Formula, Space group, Functional, Estimated band gap [eV]
tetragonal NbCu6Pt4Au9, "P4/nmm, #129", ML-r2SCAN, 0.00